Properties predicted by machine learning for real and hypothetical materials (not simulated directly)

Crystal & Symmetry & Functional & Rigidity modulus [GPa] \\
\hline
Ba$_2$Hg$_2$PAu$_3$ & C2/m, no. 12 & ML-r²SCAN+rVV10 & 18.4 \\
Ni$_4$TiZr$_2$Si$_4$ & I$\bar{4}$2m, no. 121 & ML-DFT-r2SCAN & 99 \\
RuCs$_2$O$_3$ & C2, no. 5 & ML-DFT-r2SCAN & 10.2 \\
Pd$_4$La$_3$P$_4$ & Immm, no. 71 & ML-DFT-r2SCAN & 54 \\